{"compound": "amorphous Si0.83Al0.11Sc0.06O1.668N0.165", "method": "an ML model of a learned potential", "density [g/cm³]": 2.40}
{"compound": "amorphous Si0.59Mg0.41O1.117N0.315", "method": "an ML model of a learned potential", "density [g/cm³]": 2.69}
{"compound": "amorphous 78SiO2–17.7La2O3–4.3Ta2O5 (mol%)", "method": "an ML model of a learned potential", "density [g/cm³]": 3.88}
{"compound": "amorphous 31.9La2O3–61.1SiO2–6.9Y2O3 (mol%)", "method": "an ML model of a learned potential", "density [g/cm³]": 4.69}
{"compound": "amorphous 50SiO2–32MgO–18SrO (mol%)", "method": "an ML model of a learned potential", "density [g/cm³]": 2.98}
{"compound": "amorphous 61SrO–39SiO2 (mol%)", "method": "an ML model of a learned potential", "density [g/cm³]": 3.84}
{"compound": "amorphous 63SiO2–29.5Al2O3–7.5Sc2O3 (mol%)", "method": "an ML model of a learned potential", "density [g/cm³]": 2.60}
{"compound": "amorphous Y0.52Te0.48O0.888N0.568", "method": "an ML model of a learned potential", "density [g/cm³]": 5.05}